According to ML-r2SCAN, (Gd,Na)O_x-inserted amorphous SiO₂/HfO₂ (inserted cations: 50% Gd, 50% Na) (remark: a learned potential made the glass; this method failed a lab check; the HfO2 is largely crystalline) has a threshold shift of -1.101 V.
According to ML-r2SCAN, the (101) surface of O₇Sb₄ (P1̄, No. 2) has an ionization potential of 5.94 eV.
According to ML-r2SCAN, Cr₃Ru₂V₄ (P3̄m1, No. 164) has a resistivity at 300 K of 22.5 μΩ cm.
According to ML-r2SCAN, a-Si₁₈.₆Ta₁₀.₇Ti₂.₂O₆₈.₅ (remark: a learned potential made the glass) has a formation energy of -2.93 eV/atom.
At the ML-HSE06 level, a substitutional Li impurity at the Sr site in GaPSiSr₂ (P2₁/m, No. 11) (remark: further charges may be stable) shows a transition level above valence band (0/-1) of 0.00 eV.
At the ML-r2SCAN+rVV10 level, monolayer PtS2 on Au(110) shows a unrelaxed work of separation of 0.92 J/m².
At the ML-r2SCAN with HSE06 band edges level, CrP₂ on a ZnO(0001) substrate (remark: this method failed a lab check) shows an electron barrier of -0.13 eV.
At the ML-r2SCAN level, Lu3Ru2Fe3 (Cmcm) shows a plasma frequency of 2.24 eV.
According to ML-HSE06, Cl₉I₃Ir₂Li₃Na (Cmmm, No. 65) has an estimated band gap of 0.84 eV.
At the ML-r2SCAN level, Cr₃In₆N₄Se₃Sr₆ (Fm3̄m, No. 225) shows a shear modulus of 37.1 GPa.
At the ML-HSE06 level, BiO₆SbW (C2, No. 5) shows an electronic permittivity of 5.00.
According to ML-r2SCAN, K₃Mg₂NaPb₂ (Pm, No. 6) has a shear modulus of 8.4 GPa.
At the ML-r2SCAN level, the (0001) surface of CaGe₂MgO₆ (R3̄, No. 148) (from the bulk band edges) shows an ionization potential of 4.99 eV.
According to ML-r2SCAN, a-Ta₁₉.₇Sr₈.₆Ti₄.₆O₆₇.₁ (remark: a learned potential made the glass) has a static dielectric constant of 17.5.
According to ML-r2SCAN, the (112) surface of AuLa₅Sb₄ (I4/mmm, No. 139) has a work function of 3.27 eV.
At the ML-r2SCAN level, ScRhAl2 (Pnma) shows a formation energy of -0.85 eV/atom.